RbSb2O8P (space group C2/c, #15) by ML-DFT (r2SCAN) => κL (avg., isotopically pure, 300 K, r2SCAN-BTE) 2.25 W m-1 K-1